1. Se3Ca3N (Fd-3m, #227), Ca vacancy hopping, path: the easiest: ML-r²SCAN on a learned potential's paths activation energy for migration 0.95 eV
2. InGaAs2(001) [zincblende (100)] on top of Ta2AlC(0001): ML-r²SCAN+rVV10 (remark: this method failed a lab check) work of separation (WoS) 3.04 J/m²
3. Al with Tc in solid solution (400 K): ML-r2SCAN meta-GGA grain boundary segregation free energy -0.29 eV
4. FeCu3Si5Ni3 (P21/m): ML-r2SCAN meta-GGA α_V/3 at 300 K 11.6 ×10⁻⁶ K⁻¹
5. FrCuSb2S4 (C2/c, #15): ML-r²SCAN+rVV10 E_form -0.58 eV per atom
6. CdInAlTe2Se2 (P1, #1): ML-r²SCAN+rVV10 (remark: without LO-TO splitting) top zone-centre optical mode 347 cm^-1
7. CaMn6Ge6 (Immm, #71): ML-r2SCAN meta-GGA plasma frequency ω_p 2.23 eV
8. ordered Ba0.25Ca0.75SiO3 (P21/c, #14): ML-r2SCAN meta-GGA r2SCAN-BTE orientationally averaged lattice thermal conductivity at 300 K in the isotopically pure limit 1.85 W m-1 K-1
9. InGaAs (75% In)/GaAsSb (6.25% Sb) grown on GaAs(001): ML-HSE06 + SOC (remark: this method failed a lab check) valence band offset of In0.75Ga0.25As with respect to GaAs0.9375Sb0.0625 0.16 eV
10. ordered In0.5Ga0.5Ni3Pt5Au3 (Immm, #71): ML-r2SCAN meta-GGA shear modulus G 50 GPa
11. Mg2Ag5Ga2 (C2/c, #15): ML-r2SCAN meta-GGA E_form -0.08 eV per atom
12. Cs4KRbMn2O8 (Imm2): ML-HSE06 hybrid DFT ε_inf 2.89
13. HfWO4(010) surface (Pmn21, #31): ML-r²SCAN+rVV10 VBM depth below vacuum 5.26 eV
14. Zn2SeS (P-4m2), Sr on Zn's site: ML-HSE06 hybrid DFT (remark: further charges may be stable) (1+/0) thermodynamic transition level above the valence band edge 0.01 eV
15. LiAsF6 (Fm-3m, #225): ML-HSE06 hybrid DFT ε_inf 1.87
16. Ca5GeP2 (Fdd2, #43), at T = 300 K: ML-r2SCAN meta-GGA lattice thermal conductivity without isotope scattering 1.55 W m-1 K-1
17. AcScIrO6 (P312), (0001) surface, from the bulk band edges: ML-r²SCAN+U VBM depth below vacuum 4.04 eV
18. Sr6Sb3O2(312) surface (I4/mmm, #139): ML-r²SCAN+rVV10 surface formation energy 0.68 J/m²
19. Immm Rb2PtS2(001) on P-43m Cu3TaS4(100): ML-r²SCAN+rVV10 (remark: this method failed a lab check) work of separation (WoS) 0.97 J/m²
20. PbTiO3/BaSnO3 grown on K0.5Ag0.5TaO3(001): an ML model of a dielectric-dependent hybrid + SOC (remark: this method failed a lab check) valence band offset of PbTiO3 with respect to BaSnO3 1.71 eV
21. Ag3Cu4F12 (I4/mmm), (001) surface: ML-r²SCAN+rVV10 work function φ 6.27 eV
22. Sc2Ir3AuGa4 (P-4m2, #115): ML-r2SCAN meta-GGA plasma frequency ω_p 4.18 eV
23. monolayer ZrS3 on VTe2: ML-r²SCAN+rVV10 with HSE06 band edges (remark: this method failed a lab check) φ_Bn 0.27 eV
24. Mg4PtBi (C2/c), (010) surface: ML-r2SCAN meta-GGA work function φ 3.64 eV
25. amorphous silicon titanium hafnium oxynitride (Si0.5Ti0.28Hf0.22O1.66N0.226): ML-r²SCAN with HSE06's shift (remark: a learned potential made the glass; this method failed a lab check) predicted optical band gap (Tauc) 3.94 eV
26. single-layer SnSe/Os(10-10) interface: ML-r²SCAN+rVV10 with HSE06 band edges (remark: this method failed a lab check) φ_Bn 0.55 eV
27. Mg2MnGa3 (R-3m, #166): ML-r2SCAN meta-GGA K_0 68 GPa
28. CaScRuO6 (P-6m2): ML-r2SCAN meta-GGA shear modulus G 43.2 GPa
29. Ba6CeBiHO19 (P21): ML-TASK predicted band gap 1.78 eV
30. KCd2Zn2As2P (R-3m, #166): ML-r2SCAN meta-GGA effective mass (holes) 0.43 m_e
31. SrMg2Sb2(0001) surface (P-3m1, #164), from the bulk band edges: ML-HSE06 hybrid DFT VBM depth below vacuum 4.11 eV
32. Rb2Li2SiS4 (P-1, #2): ML-r²SCAN+rVV10 conduction-band effective mass 0.62 m_e